Machine-learning estimates, not calculations

crystal, space group, case, functional, result
tungstenite (tungsten disulphide), P6₃/mmc, As–Nb complex (As_S–Nb_W), estimated HSE06, binding energy (positive if they attract) (As_S(0) + Nb_W(-1) + h⁺ → As_S–Nb_W(0)) 0.26 eV
2H-molybdenum(IV) sulfide, -, Nb–vacancy complex (Nb_Mo–V_S), surrogate HSE06, binding energy (positive if they attract) (between neutral defects) 0.06 eV
c-boron nitride, -, La–C complex (La_B–Cᵢ), estimated HSE06, binding energy (positive if they attract) (La_B(0) + C_i(+1) → La_B–C_i(+1)) 1.22 eV
cubic Y2O3, Ia-3, P on Y's site next to Zr on Y's site, ML-predicted HSE06, binding energy (positive if they attract) (P_Y(+2) + Zr_Y(+1) → P_Y–Zr_Y(+3)) 0.07 eV